Machine-learning estimates for real and hypothetical materials

[ML-r2SCAN+rVV10] B₄AsP₃ (space group P3m1, no. 156), neutral P vacancy, under phosphorus-rich conditions: defect formation energy = 5.25 eV
[ML-r2SCAN+U] VSiO₉As₂ (space group P4/ncc, no. 130), neutral O vacancy, under oxygen-rich conditions: defect formation energy = 2.20 eV
[ML-r2SCAN+rVV10] B₂S₂O₉ (space group C2, no. 5), neutral O vacancy, under oxygen-rich conditions: defect formation energy = 2.66 eV
[ML-DFT (r2SCAN)] IrCa₃O₅ (space group C2/c, no. 15), neutral Ir vacancy, under iridium-rich conditions: defect formation energy = 1.70 eV
[ML-DFT (r2SCAN)] InPt₆La₂B (space group R-3m, no. 166), neutral In vacancy, under indium-rich conditions: defect formation energy = 1.90 eV
[ML-DFT (r2SCAN)] EuFeTc2O9 (space group C222), neutral O vacancy, O-rich: defect formation energy = 2.72 eV
[ML-DFT (r2SCAN)] YAl₇N₈ (space group Cm, no. 8), neutral Y vacancy, under yttrium-rich conditions: defect formation energy = 8.33 eV
[ML-DFT (r2SCAN)] Al₄Ni₂FeMn (space group R-3m, no. 166), neutral Mn vacancy, under manganese-rich conditions: defect formation energy = 0.05 eV
[ML-DFT (r2SCAN)] Nd₂₄C₂O₃₅ (space group P-1, no. 2), neutral Nd vacancy, under neodymium-rich conditions: defect formation energy = 6.83 eV
[ML-DFT (r2SCAN)] NbO(PO4) (space group P4/n), neutral O vacancy, O-rich: defect formation energy = 4.73 eV
[ML-DFT (r2SCAN)] AuWCo₂ (space group Fm-3m, no. 225), neutral Co vacancy, under cobalt-rich conditions: defect formation energy = 0.95 eV
[ML-DFT (r2SCAN)] Ti₁₉PdN₂₀ (space group Imma, no. 74), neutral N vacancy, under nitrogen-rich conditions: defect formation energy = 0.41 eV
[ML-DFT (r2SCAN)] Pd₇Sn₂Ni₂Y₃Na₂ (space group Cmcm, no. 63), neutral Ni vacancy, under nickel-rich conditions: defect formation energy = 0.51 eV
[ML-DFT (r2SCAN)] AuRh₂Ta (space group P4/mmm, no. 123), neutral Rh vacancy, under rhodium-rich conditions: defect formation energy = 2.15 eV
[ML-DFT (r2SCAN)] CaLa2Si2 (space group I4/mmm), neutral La vacancy, La-rich: defect formation energy = 2.61 eV
[ML-DFT (r2SCAN)] ZrNa₂Sb₂Se₆ (space group C2/m, no. 12), neutral Zr vacancy, under zirconium-rich conditions: defect formation energy = 6.40 eV